Output of a DFT surrogate for real and hypothetical materials (not calculations)

We ran ML-r²SCAN on intermetallic La2RhAu3Sn4 (space group P-4m2, No. 115) and found that its predicted energy band gap is 0.0 eV.
We ran ML-r²SCAN on Li3Rh2Ga (space group P-3m1) and found that its bulk modulus B0 is 89 GPa.